# Learned estimates of DFT results for possibly hypothetical materials

crystal  method  remark  electron barrier [eV]
Pm-3n W(110) on P4/nmm LaCuOS(001)  ML-r2SCAN+rVV10 with HSE06 band edges  this method failed a lab check  1.54
Pt(100) [Fm-3m]/Ag2BaGeS4(001) [I-42m] contact  ML-r2SCAN+rVV10 with HSE06 band edges  this method failed a lab check  1.05
P4/mmm MnIr(110) on Fm-3m SrF2(110), fit 2  ML-r2SCAN+rVV10 with HSE06 band edges  this method failed a lab check  2.92
Ta4AlC3(0001) [P63/mmc]/4H SiC(11-20) contact  ML-r2SCAN+rVV10 with HSE06 band edges  this method failed a lab check  1.21
Na(100) [Im-3m]/KNdTe2(10-11) [R-3m] contact, coincidence cell 2  ML-r2SCAN+rVV10 with HSE06 band edges  this method failed a lab check; 4f levels left out  0.02
NiAl(110) [Pm-3m]/SnTe(110) [Fm-3m] contact  ML-r2SCAN+rVV10 with HSE06 band edges  this method failed a lab check  0.26
Fm-3m TiC(100) on P21/c LaVO4(010)  ML-r2SCAN+rVV10 with HSE06 band edges  this method failed a lab check  1.09
TiSe(10-10) [P63/mmc]/ScN(100) [Fm-3m] contact  ML-r2SCAN+rVV10 with HSE06 band edges  this method failed a lab check  0.36